Properties predicted by machine learning for possibly hypothetical materials (not first-principles results):

According to ML-r2SCAN shifted to the HSE06 gap, RbGaBP2O8(OH) (No. 14) has a Abbe number of 86.